# ML estimates

ML-r2SCAN run on Ti2NbB36 [No. 225] finished: phonon-limited resistivity at 300 K = 37 μΩ cm
ML-r2SCAN run on Pt3Se4 [No. 166] finished: phonon-limited resistivity at 300 K = 20 μΩ cm